ML estimates for possibly hypothetical materials (not first-principles results):

- In0.5Ga0.5As0.9375P0.0625/GaAs1−xSbx (x = 0.125) interface, pseudomorphic on GaAs(110): ML-HSE06 + SOC (remark: this method failed a lab check) valence band lineup (In0.5Ga0.5As0.9375P0.0625 measured from GaAs0.875Sb0.125) -0.03 eV
- Ca3MgTi2O8 (P21/c), (010) surface: ML-r²SCAN E_surf 1.13 J/m^2
- glassy Se-Sb-Ge (19 at.% Sb and 13 at.% Ge, balance Se): ML-r²SCAN+D3 (remark: a learned potential made the glass) estimated gap without tail states 1.54 eV
- ordered In1.5Al0.5O3 (R-3), N on the O site (NO): ML-HSE (remark: further charges may be stable) (0/+1) defect level above the top of the valence band 1.13 eV
- LaCoIr2Al4 (R-3m): ML-r²SCAN shear modulus of elasticity 72 GPa
- In0.125Al0.4375Ga0.4375As/GaAs1−xPx (x = 0.75) interface, pseudomorphic on In0.8125Ga0.1875P(110): ML-HSE06 + SOC (remark: this method failed a lab check) valence band lineup (In0.125Al0.4375Ga0.4375As measured from GaAs0.25P0.75) -0.07 eV
- AgHgInSe3 (C2221), (110) surface: ML-r²SCAN+rVV10 VBM depth below vacuum 5.70 eV
- VB(111)/InGaZnO4(11-20): ML-r²SCAN+rVV10 (remark: this method failed a lab check) W_sep 2.01 J/m^2